Machine-learning estimates, not calculations

Within estimated r2SCAN+rVV10, cubic trivanadium silicide (100) with a cubic copper(100) overlayer is found to have an ideal work of separation (W_sep) of 3.55 J/m². rhombohedral bismuth telluride (0001) with a cubic PrHg(110) overlayer was studied in estimated r2SCAN+rVV10 (remark: this method failed a lab check: work of separation), where its ideal work of separation (W_sep) equals 1.23 J/m². cubic copper tantalum telluride (100) with a hexagonal zirconium(10-11) overlayer was studied in estimated r2SCAN+rVV10 (remark: this method failed a lab check: work of separation), where its ideal work of separation (W_sep) equals 1.87 J/m². trigonal Ho₂O₂Se(01-11) with a tetragonal tantalum arsenide (001) overlayer was studied in estimated r2SCAN+rVV10 (remark: this method failed a lab check: work of separation), where its ideal work of separation (W_sep) equals 1.69 J/m². Within estimated r2SCAN+rVV10, R-3m RbDyO2(10-14) on Fm-3m BaF2(110) is found to have an ideal work of separation (W_sep) of 0.61 J/m². P63/mmc Zn(0001) on Pm-3m TbHg(100) was studied in estimated r2SCAN+rVV10, where its ideal work of separation (W_sep) equals 2.1 J/m². Within estimated r2SCAN+rVV10, Fm-3m Al(111) on R-3 MgPSe3(0001) (remark: this method failed a lab check: work of separation) is found to have an ideal work of separation (W_sep) of 0.35 J/m². Within estimated r2SCAN+rVV10, trigonal titanium ditelluride (0001) with a titanium disilicide (001) [Fddd] overlayer is found to have an ideal work of separation (W_sep) of 0.95 J/m². magnesium(0001) in contact with monazite-structured lanthanum phosphate (010) was studied in estimated r2SCAN+rVV10 (remark: this method failed a lab check: a work of adhesion's change between two substrates), where its separation work equals 0.52 J/m². rhombohedral KErS₂(10-14) with an orthorhombic zirconium disilicide (010) overlayer was studied in estimated r2SCAN+rVV10 (remark: this method failed a lab check: work of separation), where its ideal work of separation (W_sep) equals 1.16 J/m². Within estimated r2SCAN+rVV10, Fd-3m Ge(110) on I-42d CuGaSe2(101) is found to have an ideal work of separation (W_sep) of 1.11 J/m². tungsten(110) [Im-3m] with a tetragonal indium bismuthide (001) overlayer was studied in estimated r2SCAN+rVV10, where its ideal work of separation (W_sep) equals 2.34 J/m². cubic lead sulfide (110) with a cubic lead selenide (100) overlayer was studied in estimated r2SCAN+rVV10, where its ideal work of separation (W_sep) equals 0.45 J/m². Within estimated r2SCAN+rVV10, CuZn(110) in contact with rhombohedral trifluoride-structured aluminum fluoride (11−20) (remark: this method failed a lab check: a work of adhesion's change between two substrates) is found to have a separation work of 0.27 J/m². tetragonal Cr₅B₃(112) with a cubic potassium(111) overlayer was studied in estimated r2SCAN+rVV10, where its ideal work of separation (W_sep) equals 1.53 J/m². Im-3m W(111) on P6/mmm HfB2(10-11) was studied in estimated r2SCAN+rVV10, where its ideal work of separation (W_sep) equals 4.1 J/m². triclinic Fe₃Al₂Si₃(001) with an orthorhombic Y₄C₅(100) overlayer was studied in estimated r2SCAN+rVV10 (remark: this method failed a lab check: work of separation), where its ideal work of separation (W_sep) equals 2.43 J/m². Within estimated r2SCAN+rVV10, hexagonal niobium diselenide (0001) with a hexagonal yttrium disilicide (11-20) overlayer is found to have an ideal work of separation (W_sep) of 0.87 J/m². Within estimated r2SCAN+rVV10, tetragonal zinc fluoride (110) with a cubic cadmium sulfide (110) overlayer is found to have an ideal work of separation (W_sep) of 0.4 J/m². trigonal silicon ditelluride (10-10) with a trigonal ditantalum nitride (10-10) overlayer was studied in estimated r2SCAN+rVV10, where its ideal work of separation (W_sep) equals 2.5 J/m². orthorhombic copper antimony disulfide (001) with an orthorhombic LaRh(010) overlayer was studied in estimated r2SCAN+rVV10 (remark: this method failed a lab check: work of separation), where its ideal work of separation (W_sep) equals 1.71 J/m². Within estimated r2SCAN+rVV10, orthorhombic RbO(011) with an orthorhombic FeAl₃Si₂(110) overlayer (remark: this method failed a lab check: work of separation) is found to have an ideal work of separation (W_sep) of 0.42 J/m². Within estimated r2SCAN+rVV10, tetragonal La₂Pd₂O₅(110) with a trigonal tantalum hemicarbide (0001) overlayer (remark: this method failed a lab check: work of separation) is found to have an ideal work of separation (W_sep) of 3.31 J/m². Within estimated r2SCAN+rVV10, orthorhombic titanium monoboride (001) with an orthorhombic zirconium disilicide (021) overlayer is found to have an ideal work of separation (W_sep) of 3.43 J/m². Within estimated r2SCAN+rVV10, monoclinic vanadium pentoxide (001) with a tetragonal niobium tetratelluride (100) overlayer (remark: this method failed a lab check: work of separation) is found to have an ideal work of separation (W_sep) of 0.46 J/m². Within estimated r2SCAN+rVV10, cubic terbium monotelluride (100) with a rhombohedral nickel carbide (10-14) overlayer is found to have an ideal work of separation (W_sep) of 2.44 J/m². Within estimated r2SCAN+rVV10, hexagonal indium nitride (11-20) with a rhombohedral MgPSe₃(0001) overlayer is found to have an ideal work of separation (W_sep) of 0.38 J/m². Within estimated r2SCAN+rVV10, hexagonal cadmium sulfide (11-20) with a hexagonal YGa₂(0001) overlayer (remark: this method failed a lab check: work of separation) is found to have an ideal work of separation (W_sep) of 2.26 J/m². cubic YPd₃(111) with a cubic scandium dodecaboride (110) overlayer was studied in estimated r2SCAN+rVV10, where its ideal work of separation (W_sep) equals 3.47 J/m². Within estimated r2SCAN+rVV10, cubic potassium fluoride (100) with a trigonal Ti₃O(0001) overlayer (remark: this method failed a lab check: work of separation) is found to have an ideal work of separation (W_sep) of 0.69 J/m². Within estimated r2SCAN+rVV10, monoclinic vanadium pentoxide (001) with a cubic vanadium(111) overlayer (remark: this method failed a lab check: work of separation) is found to have an ideal work of separation (W_sep) of 5.09 J/m². Within estimated r2SCAN+rVV10, R-3m B6O(0001) on P42/mnm TiO2(101) is found to have an ideal work of separation (W_sep) of 3.23 J/m².